Machine-learning estimates, not calculations

Formula & Case & Functional & Association energy for Cu_i(+2) + H_i(+1) → Cu_i–H_i(+3) [eV] \\
\hline
ferroelectric orthorhombic HfO2 & interstitial Cu next to interstitial H & surrogate HSE06 & -0.25 \\